formula; symmetry; theory; bulk over shear modulus
Al2GaAgAsAu; P1; ML-r²SCAN; 2.7
BiIn7S12; P-1; ML-r²SCAN+rVV10; 2.3
barium selenide; C2/c; ML-r²SCAN; 1.7
Y2RaSi2O7F2; P-1; ML-r²SCAN; 1.9